Compound; Symmetry; Method; m_dh* [m0]
MoSiO4; P21/c; ML-r²SCAN+U; 5.9
TiLa6O2S14; #143; ML-r2SCAN meta-GGA; 4.1
Cs4Zn2BiP; Amm2; ML-r²SCAN+rVV10; 2.30
Cr3CoCl12; #148; ML-r²SCAN+U+rVV10; 7.2
HgMg2Ce3K3Se9; #63; ML-r²SCAN+rVV10; 29.6
PdLi8O6; #148; ML-r2SCAN meta-GGA; 6.6
ScZnCsTe3; #63; ML-r²SCAN+rVV10; 0.65
Zn6Zr3ThCe2N12; #10; ML-r2SCAN meta-GGA; 1.30
PtCuO3; #182; ML-r2SCAN meta-GGA; 6.6
AgTlRbCl3; #11; ML-r²SCAN+rVV10; 6.0
ScAsS3; #33; ML-r2SCAN meta-GGA; 1.19
Te2S; #5; ML-r²SCAN+rVV10; 0.92
InKRb2Br6; #12; ML-r²SCAN+U+rVV10; 7.1
Rb6VAs3O; P213; ML-r²SCAN+rVV10; 6.7
FrK2H3; P-3m1; ML-r²SCAN+rVV10; 1.43
Na2ZrV2O6; C2/m; ML-r²SCAN+U; 8.2
NbYO4; #13; ML-r2SCAN meta-GGA; 2.63
MgSeO4; #19; ML-r2SCAN meta-GGA; 9.6
Cs2NpY2S6; C2/m; ML-r²SCAN+rVV10; 10.8
C12H10Au2N2O4Pd; #2; ML-r²SCAN+rVV10; 6.5
HfRb4O4; #87; ML-r2SCAN meta-GGA; 10.6
TlKO2; #166; ML-r2SCAN meta-GGA; 8.9
C16H32Ni3N6O16S2; P-1; ML-r²SCAN+rVV10; 9.0
La2H2I3Br; #156; ML-r²SCAN+rVV10; 4.3
Cs2KRb3CaBr8; R-3m; ML-r²SCAN+rVV10; 9.6
Ag(B2H6N2S)(BN); P-1; ML-r²SCAN+rVV10; 4.4
ScCa2CsF8; #148; ML-r2SCAN meta-GGA; 28.1
CrMn7K8S7F24; #1; ML-r²SCAN+U; 7.6
AgScS2; P2/m; ML-r2SCAN meta-GGA; 0.96
Nb5YAg2O15; #127; ML-r2SCAN meta-GGA; 8.8
TiZn12Si5O24; #1; ML-r2SCAN meta-GGA; 7.2
CoCO3F; #62; ML-r²SCAN+U; 11.1